SiAg2TeAs2Se4S [P1, no. 1] by ML-r2SCAN+rVV10 -> widest phononic band gap 110 1/cm